Machine-learning estimates, not calculations

Formula & Symmetry & System & Method & Remark & Result \\
\hline
polar orthorhombic HfO2 & - & interstitial N beside interstitial Cu & ML-predicted HSE06 & shallow levels aren't counted & +4/+3 transition level relative to the CBM (downward) 4.57 eV \\
alpha-GaN & - & vacancy on the gallium site beside lanthanum in place of one gallium atom & ML-HSE06 & shallow levels aren't counted & -1/-2 charge-state transition energy above the VBM 1.98 eV \\
4H-SiC & - & O at a Si site beside substitutional Cl on the C sublattice & ML-estimated HSE06 & shallow levels aren't counted & thermodynamic charge transition level (+3/+2) from the valence band 1.17 eV \\
β-Ga2O3 & - & C substituting for O paired with Sb on the Ga site & surrogate HSE06 & - & binding energy (positive if they attract) (Fermi level at the host's own trapped hole's level) -2.16 eV \\
α-Al2O3 & - & Li_Al-V_Al pair & ML-predicted HSE06 & - & binding energy, neutral complex from neutral partners 1.45 eV \\
BN & F-43m & As on N's site next to Ba on B's site & surrogate HSE06 & - & complex binding energy with E_F at the valence band's top 2.19 eV \\
rutile GeO2 & - & B on Ge's site next to Sb on Ge's site & estimated HSE06 & shallow levels aren't counted & location of ε(+1/0) above the valence band edge 0.25 eV \\
zinc-blende GaAs & - & substitutional calcium on the gallium sublattice beside a Be_Ga substitution & ML-HSE06 & shallow levels aren't counted & -1/-2 level relative to the VBM 0.27 eV \\
bixbyite In2O3 & - & Al atom occupying an In site paired with a Be_In substitution & surrogate HSE06 & shallow levels aren't counted & +2/+1 level relative to the VBM 0.49 eV \\
HfZrO4 & Pc & Be on Hf's site next to La on Hf's site, an ordered alloy & ML-estimated HSE06 & - & association energy for Be_Hf(+1) + La_Hf(-1) → Be_Hf–La_Hf(0) 1.55 eV \\
alpha-quartz SiO2 & P3221 & nearest-neighbour pair of the Cu interstitial and an extra H atom between lattice sites & ML-predicted HSE06 & shallow levels aren't counted & +2/0 charge-state transition energy above the VBM 3.42 eV \\
wurtzite AlN & P63mc & nearest-neighbour pair of one Fe atom in place of a host Al atom and I on the N sublattice & surrogate HSE06 & shallow levels aren't counted & transition level above valence band (0/-1) 4.95 eV \\
TaN & P-6m2 & vacancy-mediated O_Ta (V_Ta partner), WC-type & ML-estimated r2SCAN & - & diffusion barrier 3.56 eV \\
rutile SnO2 & P42/mnm & Ni_Sn-Be_i complex & ML-predicted HSE06 & - & binding energy (positive if they attract) (between neutral defects) 5.14 eV \\
monoclinic ZrO2 & - & 1NN complex of Ti at a site normally held by Zr with the Ti_Zr substitutional defect & ML-HSE06 & - & binding energy (positive if they attract) (between neutral defects) 0.11 eV \\
cubic Sc2O3 & Ia-3 & fluorine at an oxygen site beside an As_Sc substitution & ML-estimated HSE06 & shallow levels aren't counted & ε(-3/-5) above the valence band maximum 5.69 eV \\
cubic Y2O3 & - & complex of Si occupying one Y site and the Ti-on-Y substitution at nearest-neighbour separation & estimated HSE06 & shallow levels aren't counted & transition level above valence band (-1/-2) 5.16 eV \\
zinc-blende SiGe & F-43m & 1NN complex of Na at an interstitial site with Bi occupying one Ge site, an ordered alloy & ML-HSE06 & - & binding energy (positive if they attract) (Fermi level at mid-gap) -0.26 eV \\
diamond-cubic Ge & Fd-3m & Na on Ge's site next to interstitial O & surrogate HSE06 & - & charge-conserving binding energy for Na_Ge(+1) + O_i(0) → Na_Ge–O_i(+1) 1.21 eV \\
cuprite Cu2O & - & substitutional beryllium on the copper sublattice paired with an extra, interstitial hydrogen atom & surrogate HSE06 & - & neutral binding energy 1.14 eV \\
NiSi & Pnma & La hopping via vacancies, orthorhombic, on Ni's site, paired with a vacancy of Ni & ML-r2SCAN & - & rate-limiting migration barrier 2.75 eV \\
fluorite CeO2 & - & nearest-neighbor pair of an iron atom at an interstitial site and a missing oxygen atom & ML-estimated HSE06 & - & fixed-charge binding energy (q = 0) 0.8 eV \\
diamond cubic Si & Fd-3m & nearest-neighbor pair of an extra, interstitial Cl atom and a Ba_Si substitution & estimated HSE06 & - & binding energy (positive if they attract) (Ba_Si(0) + Cl_i(+1) → Ba_Si–Cl_i(+1)) 1.24 eV \\
wurtzite BeO & P63mc & single Cl atom replacing O as a nearest neighbour of one Ni atom in an interstitial position & surrogate HSE06 & - & binding energy (positive if they attract) (Cl_O(+1) + Ni_i(0) → Cl_O–Ni_i(+1)) 0.5 eV \\
bulk 2H-WS2 & - & one Mn atom in an interstitial position with the Mo_W substitutional defect as its nearest neighbour & estimated HSE06 & shallow levels aren't counted & CBM-referenced depth of ε(+2/+1) 0.83 eV \\
zinc-blende ZnS & - & Mg_Zn-V_Zn complex & ML-predicted HSE06 & - & E_B (neutral) 0.21 eV \\
diamond & - & 1NN complex of the Mo_C substitutional defect with N occupying one C site & ML-predicted HSE06 & shallow levels aren't counted & transition level above valence band (+3/+2) 0.14 eV \\